Output of a DFT surrogate for possibly hypothetical materials.

We ran ML-r2SCAN+rVV10 on Ca7BiCl15 (R-3m) (at 300 K) and found that its isotopically pure lattice thermal conductivity is 1.14 W/(m K).
We ran ML-r2SCAN+rVV10 with HSE06 band edges on cubic ruthenium aluminide (110) on rhombohedral KPrS2(10-14), fit 2 (remark: this method failed a lab check; 4f levels left out) and found that its electron barrier is 0.73 eV.
We ran ML-r2SCAN+rVV10 on amorphous Fe79Ni21 oxide (remark: a learned potential made the glass) and found that its formation energy is -1.85 eV/atom.
We ran an ML model of a dielectric-dependent hybrid + spin-orbit coupling on the interface of calcium stannate with lanthanum aluminate, (001) orientation, at the in-plane lattice constant of PbSnO3 (remark: this method failed a lab check) and found that its hole barrier from the first layer into the second is -0.76 eV.
We ran ML-HSE06 hybrid DFT on Sb on Sn's site in SnS2 (R-3m) (remark: further charges may be stable) and found that its transition level above valence band (0/-1) is 1.89 eV.
When SrCoGe3 (I4mm) is calculated with ML-r2SCAN meta-GGA, the resistivity at 300 K is 25.8 μΩ cm.
We ran ML-r2SCAN meta-GGA on Ag2 Ru1 (I4/mcm) and found that its formation energy is 0.26 eV per atom.
When the Si_S defect in S2 W1 (P63/mmc) is calculated with an ML model of the study of a defect (r2SCAN+rVV10, against HSE06's band edges) (remark: further charges may be stable), the defect's formation energy in mid-gap, under the growth that favours it is 2.44 eV.
We ran ML-r2SCAN meta-GGA on In17 Mo2 O36 Sb1 Tc1 (Pna21) (for T = 300 K) and found that its isotopically pure lattice thermal conductivity is 3.5 W/(m K).
We ran an ML model of the study of adsorption in HSE06 (starting from r2SCAN's structures) on a (1-12)-oriented surface of Se5 Ti3 (P-1) and found that its adsorption energy of H by HSE06 is 0.43 eV.
We ran ML-r2SCAN meta-GGA on amorphous Si59Ti41 oxynitride with 21% N (remark: a learned potential made the glass) and found that its formation energy is -2.49 eV/atom.
We ran ML-r2SCAN meta-GGA on Au2 Pd1 Sr8 (C2/m) and found that its plasma frequency is 2.18 eV.
We ran ML-HSE06 hybrid DFT on RbMg2BiTe (Pnma) and found that its predicted band gap is 1.43 eV.
We ran ML-r2SCAN, without spin-orbit coupling, averaged at 300 K, over all directions on Li5Se3 (I4/m) and found that its mean hole mass is 1.42 mₑ.
We ran ML-HSE06 hybrid DFT on Ba3 In2 O5 S1 (P4/mmm) and found that its predicted band gap is 1.67 eV.
We ran ML-r2SCAN meta-GGA on Cl2 Ga1 (Pnna) and found that its mean electron effective mass is 1.11 electron masses.
We ran ML-QSGW on C16H20INO2 (P-1) and found that its predicted band gap is 6.23 eV.
We ran ML-r2SCAN meta-GGA on Cu4 Pt3 Zn1 (Immm) and found that its shear modulus is 63 GPa.
When amorphous calcium boron aluminum oxide (B/(Ca+B+Al) = 0.33, Al/(Ca+B+Al) = 0.23) is calculated with ML-r2SCAN+rVV10 (remark: a learned potential made the glass), the formation energy is -3.10 eV/atom.
We ran ML-r2SCAN meta-GGA on amorphous titanium germanium aluminum oxide (Ge/(Ti+Ge+Al) = 0.24, Al/(Ti+Ge+Al) = 0.22) (remark: a learned potential made the glass) and found that its static dielectric constant is 16.1.
When Lu6 O13 P2 (P21/c) is calculated with ML-r2SCAN+rVV10, the bulk modulus is 137 GPa.
When C1 Sb2 Zr6 (P-6) is calculated with ML-r2SCAN meta-GGA, the formation energy is -0.72 eV per atom.
When a neutral Mn vacancy in Mn2Pd6Cu (C2/m) (Mn-rich) is calculated with ML-r2SCAN meta-GGA, the formation energy is 2.43 eV.
We ran ML-r2SCAN+rVV10 on a (100)-oriented surface of La1 Sn3 (P42/mnm) and found that its work function is 3.96 eV.